Values estimated by a neural network for possibly hypothetical materials:

compound; method; remark; formation energy [eV per atom]
amorphous Al38Sc33Si21Mg8 oxynitride with 13% N; ML-r2SCAN; a learned potential made the glass; -2.98
amorphous As₃₁Si₅S₆₄; ML-r2SCAN+D3; a learned potential made the glass; -0.14
amorphous As₃₆Ge₁₁Sb₁₄Te₃₂Se₇; ML-r2SCAN+D3; a learned potential made the glass; 0.06
amorphous Si₀.₄₄Al₀.₄₂La₀.₁₄O₁.₄₂₈N₀.₁₉₅; ML-r2SCAN; a learned potential made the glass; -2.87
amorphous Ga7As12Se68Te13; ML-r2SCAN+D3; a learned potential made the glass; -0.05
amorphous 52.4SiO₂–42.9SrO–4.7Al₂O₃ (mol%); ML-r2SCAN; a learned potential made the glass; -3.14
amorphous As11Ga5Te84; ML-r2SCAN+D3; a learned potential made the glass; 0.08
amorphous Si19S81; ML-r2SCAN+D3; a learned potential made the glass; -0.33